Approximate values: calculated results with some random noise added.

For Si on Hf's site next to Si on Hf's site in monoclinic HfO2 (P21/c) (remark: some electrons of Si_Hf–Si_Hf(-4) may be the host's own; Si_Hf–Si_Hf(-4) may not be converged; some electrons of Si_Hf(-2) may be the host's own), approximate r2SCAN meta-GGA gives the binding energy (positive if they attract) (Si_Hf(-2) + Si_Hf(-2) → Si_Hf–Si_Hf(-4)) as -0.24 eV.
At the approximate r2SCAN meta-GGA level, the binding energy (positive if they attract) (C_Si(-2) + Hf_Si(-1) → C_Si–Hf_Si(-3)) for a Hf–C defect pair (Hf_Si–C_Si) in β-Si3N4 (P63/m) is 2.10 eV.
The approximate PBE0 functional places the binding energy (positive if they attract) (Ge_Al(+1) + v_N(-1) → Ge_Al–v_N(0)) for a vacancy–Ge defect pair (V_N–Ge_Al) in wurtzite AlN (P63mc) at 2.51 eV.
The approximate r2SCAN meta-GGA result for the binding energy (positive if they attract) (Sc_Hf(+1) + Y_Hf(+1) → Sc_Hf–Y_Hf(+2)) of an Y–Sc defect pair (Y_Hf–Sc_Hf) in monoclinic ordered Hf0.5Zr0.5O2 (Pc, an ordered alloy) (remark: the host may rearrange around Sc_Hf–Y_Hf(+2); the host may rearrange around Sc_Hf(+1); the host may rearrange around Y_Hf(+1)) is 0.44 eV.
The approximate r2SCAN meta-GGA result for the binding energy (positive if they attract) (C_O(+4) + H_i(+1) → C_O–H_i(+5)) of a H–C defect pair (H_i–C_O) in polar orthorhombic HfO2 (Pca21) (remark: C_O–H_i(+5) may not be converged; the host may rearrange around C_O(+4)) is about 0.0 eV.
Checked the approximate HSE06 hybrid DFT binding energy (positive if they attract) (Si_Hf(0) + Zr_Hf(0) → Si_Hf–Zr_Hf(0)) for Si on Hf's site next to Zr on Hf's site in monoclinic HfO2 (P21/c) and got 0.53 eV.
The binding energy (positive if they attract) (Si_Ga(+1) + Zn_Ga(0) → Si_Ga–Zn_Ga(+1)) that approximate r2SCAN meta-GGA assigns to a Zn–Si defect pair (Zn_Ga–Si_Ga) in monoclinic Ga2O3 is about 0.15 eV.
We report the approximate HSE06 hybrid DFT binding energy (positive if they attract) (Fermi level at the host's own trapped hole's level) for a vacancy–O defect pair (V_F–O_F) in cubic CaF2 (remark: the host may rearrange around O_F–v_F(+2); the host may rearrange around O_F(+2)) as -0.59 eV.
At the approximate HSE06 hybrid DFT level, the binding energy (positive if they attract) (Fermi level at the valence band's top) for a F–C defect pair (F_i–C_i) in 4H-SiC (P63mc) (remark: the host may rearrange around C_i–F_i(+3)) is about 2.11 eV.
The binding energy (positive if they attract) (C_O(+6) + Sc_Zr(-1) → C_O–Sc_Zr(+5)) that approximate r2SCAN meta-GGA assigns to a Sc–C defect pair (Sc_Zr–C_O) in monoclinic ZrO2 (remark: C_O(+6) may not be converged) is about 1.4 eV.
Approximate HSE06 hybrid DFT predicts the binding energy (positive if they attract) (Ga_Mg(+1) + Ti_Mg(0) → Ga_Mg–Ti_Mg(+1)) for a Ti–Ga defect pair (Ti_Mg–Ga_Mg) in rock salt MgO to be about 0.2 eV.
The entry for an Y–Nb defect pair (Y_Hf–Nb_Hf) in monoclinic HfO2 (P21/c) records the approximate HSE06 hybrid DFT binding energy (positive if they attract) (Nb_Hf(-1) + Y_Hf(-1) → Nb_Hf–Y_Hf(-2)) as -0.30 eV.
According to approximate HSE06 hybrid DFT, the binding energy (positive if they attract) (Fermi level at the valence band's top) for Cl on C's site next to P on Si's site in 4H-SiC (P63mc) (remark: Cl_C–P_Si(+4) may not be converged) equals -2.5 eV.
The approximate r2SCAN meta-GGA data give the binding energy (positive if they attract) (Mg_Hf(0) + Ti_Hf(0) → Mg_Hf–Ti_Hf(0)) for a Ti–Mg defect pair (Ti_Hf–Mg_Hf) in orthorhombic HfO2 (Pca21) (remark: the host may rearrange around Mg_Hf–Ti_Hf(0); the host may rearrange around Mg_Hf(0)) as about 0.8 eV.
The entry for Al on C's site next to Si on C's site in C (Fd-3m) records the approximate HSE06 hybrid DFT binding energy (positive if they attract) (Al_C(-1) + Si_C(0) → Al_C–Si_C(-1)) as about -3.6 eV.
Entry for F on O's site next to Mg on In's site in bixbyite In2O3 (Ia-3) (remark: the host may rearrange around Mg_In(+1)): approximate HSE06 hybrid DFT binding energy (positive if they attract) (Fermi level at the host's own trapped hole's level) = about -0.05 eV.
Using approximate HSE06 hybrid DFT, we find that the binding energy (positive if they attract) (Fermi level at mid-gap) for Ga on Al's site next to interstitial N in wurtzite AlN (P63mc) is 0.18 eV.
Turning to Cl on O's site next to Mg on Zn's site in wurtzite ZnO (P63mc), the approximate HSE06 hybrid DFT binding energy (positive if they attract) (Cl_O(+1) + Mg_Zn(0) → Cl_O–Mg_Zn(+1)) amounts to about -0.08 eV.
